Estimated by a model fitted to DFT

At the ML-estimated r²SCAN level, interstitial Sb diffusion in monoclinic ZrO2 (+3 charge state) shows a migration barrier of 2.41 eV.
According to ML-predicted HSE06, Si-vacancy-assisted migration of Si-site N in 4H-SiC (-1 charge state) has a migration barrier of 6.36 eV.
At the ML-r²SCAN level, interstitial N diffusion in ZnTe (+1 charge state) shows a migration barrier of 0.79 eV.
According to ML-HSE06, Re migration by the interstitial mechanism in Y3Al5O12 (Ia-3d) (garnet, charge +1) has a migration barrier of 1.31 eV.
At the ML-predicted r²SCAN level, interstitial Pd diffusion in bulk 2H-WSe2 (neutral) shows a migration barrier of 1.06 eV.
According to ML-r²SCAN, interstitial H diffusion in rhombohedral LaAlO3 (-1 charge state) has a migration barrier of 0.92 eV.
At the ML-HSE06 level, interstitial Zr diffusion in hexagonal La2O3 (+2 charge state) shows a migration barrier of 1.49 eV.